Surrogate-model predictions

| Crystal | Space group | Case | Theory | Pair binding energy (Cd_B^{0} + Ni_B^{+1} -> (Cd_B–Ni_B)^{+1}, energy cost of separating the pair) [eV] |
|---|---|---|---|---|
| B1 N1 | F-43m | cadmium–nickel defect pair (Cd_B–Ni_B) | ML-estimated HSE06 hybrid DFT | 0.97 |